Surrogate-model predictions

surrogate r2SCAN+rVV10 predicts that GaP(100) [F-43m] grown on Cu2ZnSnSe4(100) [I-4] has a work of separation of 2.01 J/m². surrogate r2SCAN+rVV10 gives ScPd3(111) [Pm-3m] grown on MoS2(0001) [P63/mmc] (remark: this method failed a lab check: work of separation) a work of separation of 1.36 J/m². surrogate r2SCAN+rVV10 predicts that Lu(10-10) [P63/mmc] grown on ZrTe(10-11) [P-6m2] has a work of separation of 2.48 J/m². surrogate r2SCAN+rVV10 predicts that Ho(0001) [P63/mmc] grown on TiSi2(111) [Fddd] has a work of separation of 3.07 J/m².